{"compound": "a-Hf₀.₆Si₀.₃₁Zr₀.₀₉O₂", "method": "ML-r2SCAN+rVV10", "remark": "a learned potential made the glass", "material density [g cm⁻³]": 6.79}
{"compound": "a-Sb₀.₂₆Te₀.₄₇Se₀.₂₇", "method": "ML-r2SCAN+rVV10", "remark": "a learned potential made the glass", "material density [g cm⁻³]": 5.60}
{"compound": "a-Zr₀.₅₄Y₀.₄₆O₁.₇₇", "method": "ML-r2SCAN+rVV10", "remark": "a learned potential made the glass", "material density [g cm⁻³]": 5.36}
{"compound": "a-Zr₀.₆₁Pb₀.₃₄Ta₀.₀₅O₁.₆₉", "method": "ML-r2SCAN+rVV10", "remark": "a learned potential made the glass", "material density [g cm⁻³]": 6.57}